All results below come from a machine-learned surrogate that estimates what the named method would give; none is a calculation or measurement. Some random noise has been added.

We report the surrogate HSE06 pairwise binding energy for the Mn interstitial with one Au atom in an interstitial position as its nearest neighbour in germanium (remark: all defects neutral) as 1.04 eV.
Based on surrogate HSE06, the binding energy (energy released when two neutral defects form a neutral pair) for the 1NN complex of substitutional Cr with the Cl interstitial in silicon is estimated at 2.0 eV.
Note that the surrogate r2SCAN segregation energy for the Cu interstitial at the Si(111) face beneath a layer of IrGe (remark: an idealized interface) is about -1.98 eV.
Result for Cr(110) on YSi(111) (CrB structure) with Cl at 1/2 monolayer coverage trapped beneath the film (remark: this method has passed no lab check, and failed one on pairs that react), surrogate r2SCAN+rVV10 level, interfacial work of separation: about 0.9 J/m2.
Modelling the Ga(010)/orthorhombic perovskite-type CaTiO3(001) interface with O at an areal density of 2.4 nm^-2 (remark: not checked against measurements) with surrogate r2SCAN, one finds that the work of separation after relaxation is about 0.9 J/m².
Method: surrogate r2SCAN+rVV10; property: relaxed film-substrate work of separation; structure: Rh(001)/fluorite-type ThO2(111) with H at a dose of 1.1e15 cm^-2 between film and substrate (remark: this method failed a lab check: a work of adhesion's change between two substrates); value: 1.0 J/m².
Method: surrogate HSE06; property: pair binding strength (energy by which the neutral pair lies below its separate neutral constituents); structure: substitutional Ta with the Li_i defect as its nearest neighbour in Si; value: 0.9 eV.
Surrogate HSE06 binding energy (separated minus paired, all defects neutral) for Bi at a site normally held by Si directly beside one Re atom in place of a host Ge atom in SiGe, ordered as zinc blende (the real alloy is random): 1.48 eV.
Q: What is the surrogate HSE06 binding energy (drop in energy from two distant neutral defects to one neutral pair) for In2O3 (Ia-3) with substitutional Y on the In site sitting right next to the H_i defect? A: about 0.86 eV.
